ML-DFT-r2SCAN predicts that the cubic germanium(IV) sulfide(201) surface (Pa-3, no. 205) has an oxygen adsorption energy calculated with the r²SCAN functional of 1.33 eV. ML-r2SCAN+D4 gives monoclinic SnCu<sub>3</sub>LaNa<sub>2</sub>Te<sub>2</sub>S<sub>3</sub> (P2<sub>1</sub>/m, no. 11) a G-modulus of 21.0 GPa. ML-DFT-HSE06 gives orthorhombic Ge<sub>2</sub>SeS (Pnma, no. 62) an ion-clamped dielectric constant of 10.4. ML-r2SCAN+U and HSE06 gives ordered Ca₀.₅Ba₀.₅CO₃ (No. 12) a static ε<sub>r</sub> of 8.8.